Machine-learning estimates, not calculations

formula	case	method	migration barrier [eV]
SiC	Nb_Si + V_Si complex with charge -2, 3C	surrogate r2SCAN	3.75